Properties predicted by machine learning for materials that may not exist:

## ordered Ta0.5Nb0.5AlNi2O6 in No. 9
ML-r²SCAN results
static εr: 18.7